Surrogate-model predictions

compound, theory, remark, work of separation [J/m^2]
BaCu2S2 (100) with a V (110) overlayer, surrogate r2SCAN+rVV10, this method failed a lab check: work of separation, 3.36